Machine-learning estimates, not calculations

Crystal; Functional; Remark; Work of separation W_sep [J/m²]
hexagonal WC(10-10) on a perovskite LaLuO3(001) substrate; ML-predicted r2SCAN+rVV10; this method failed a lab check: work of separation; 1.7
fcc Rh(110) on a rhombohedral BiI3(01-12) substrate; ML-predicted r2SCAN+rVV10; this method failed a lab check: work of separation; 1.9
cubic TiW(110) [bcc (110)] on a monoclinic AlNbO4(001) substrate; ML-predicted r2SCAN+rVV10; this method failed a lab check: work of separation; 1.7
interface between La(001) and Al-terminated 211 MAX-structured Ti2AlN(0001); ML-predicted r2SCAN+rVV10; this method has passed no lab check, and failed one on pairs that react; 2.1